{"compound": "Sr₃Nb₄O₁₂", "space_group": "Im3̄m, No. 229", "system": "(110)-oriented surface", "method": "ML-r2SCAN", "r²SCAN adsorption energy of H [eV]": -0.63}